These calculated values have been blurred a little, so none is exact

The O vacancy beside Sr in place of one Hf atom in ferroelectric orthorhombic HfO2 was studied in approximate HSE06, where its transition level for 0/-1 relative to the VBM equals 4.66 eV.

Within approximate HSE06, a V_Ca vacancy in fluorite CaF2 is found to have a -1/-2 thermodynamic level (from VBM) of 2.01 eV.

Within approximate HSE06, P at a site normally held by Si in the first coordination shell of S on the C sublattice in 4H-SiC (space group P63mc) is found to have a transition level above valence band (+3/+2) of 1.31 eV.

Within approximate HSE06, the Mg-on-Al substitution with a single N atom replacing O as its nearest neighbour in rhombohedral LaAlO3 (space group R-3c) (remark: Mg_Al–N_O(+1) has rearranged away from the named sites; the host may rearrange around Mg_Al–N_O(+1)) is found to have a ε(+1/-1) referenced to the valence band edge of 2.1 eV.

Within approximate HSE06, hafnium substituting for aluminum in wurtzite AlN (space group P63mc) is found to have a +1/0 thermodynamic level (from VBM) of 4.77 eV.

A single Sr atom replacing Zr as a nearest neighbour of Mg substituting for Zr in monoclinic ZrO2 was studied in approximate HSE06 (remark: the host may rearrange around Mg_Zr–Sr_Zr(0); the host may rearrange around Mg_Zr–Sr_Zr(-2)), where its ε(0/-2) − E_V equals 1.21 eV.

The C_Ga-In_Ga complex in wurtzite GaN was studied in approximate HSE06, where its energy of the +1/0 transition above the valence band top equals 3.64 eV.

P substituting for Si paired with the Si vacancy in hafnon, HfSiO4 was studied in approximate HSE06 (remark: P_Si–v_Si(-3) may not be converged; P_Si–v_Si(-5) has rearranged away from the named sites; P_Si–v_Si(-5) may not be converged; P_Si–v_Si can rearrange into a lower defect), where its -3/-5 ionization level above the VBM equals 6.82 eV.

The Si_Ge-H_i complex in α-quartz GeO2 (space group P3121) was studied in approximate HSE06 (remark: the host may rearrange around Si_Ge–H_i(-1)), where its thermodynamic +1/-1 level above the valence band equals 4.85 eV.

The 1NN complex of the Zr-on-Al substitution with C occupying one Al site in alpha-Al2O3 (space group R-3c) was studied in approximate HSE06 (remark: C_Al–Zr_Al(0) has rearranged away from the named sites; C_Al–Zr_Al(-2) has rearranged away from the named sites; the host may rearrange around C_Al–Zr_Al(-2)), where its 0/-2 ionization level above the VBM equals 5.33 eV.

The N_O-Y_Hf complex in Hf0.5Zr0.5O2 in hafnia's polar orthorhombic form, with Hf and Zr in alternate (001) planes was studied in approximate HSE06, where its ε(+3/+2) − E_V equals 1.71 eV.

Within approximate HSE06, a nearest-neighbor pair of C on the Si site and C replacing a N atom in β-Si3N4 is found to have a location of ε(+1/0) above the valence band edge of 0.95 eV.

Within approximate HSE06, Sc on Mg's site next to a vacancy of O in B1 MgO is found to have a +1/0 thermodynamic level (from VBM) of 6.09 eV.

Within approximate HSE06, a complex of substitutional Mg on the In sublattice and substitutional N on the O sublattice in bixbyite In2O3 is found to have a transition level above valence band (+2/+1) of 1.89 eV.

Within approximate HSE06, the C_As-V_As complex in cubic BAs (remark: C_As–v_As(0) can rearrange into a lower defect; at or just beyond a band edge in HSE06) is found to have a +1/0 level relative to the VBM of -0.4 eV.

Zn on Ga's site next to a vacancy of Ga in zinc-blende GaSb (space group F-43m) was studied in approximate HSE06, where its transition level for -2/-3 relative to the VBM equals 0.52 eV.